Estimated by a model fitted to DFT

Crystal & Symmetry & System & Functional & Diffusion barrier [eV] \\
\hline
YOF & R-3m & phosphorus hopping via vacancies, rhombohedral, on Y's site, paired with a vacancy of Y, charge -1 & ML-predicted r2SCAN & 3.27 \\